{"formula": "Tl₂WOF₅ (110)", "sg": "I4mm, no. 107", "xc": "ML-DFT (r2SCAN)", "E_vac − E_VBM [eV]": 5.08}
{"formula": "Zr", "sg": "P6₃/mmc, no. 194", "case": "dilute Sn solute", "xc": "ML-DFT (r2SCAN)", "E_sol relative to the pure solute element [eV]": -1.29}
{"formula": "Pt₃Pb/CdZnTe₂(110) interface", "xc": "ML-DFT (r2SCAN)", "interface energy E_int [J m-2]": 0.22}
{"formula": "Zr₃Mo₂O₈(SeO₃)", "sg": "P-1, no. 2", "xc": "ML-DFT (r2SCAN)", "elastic shear modulus [GPa]": 60}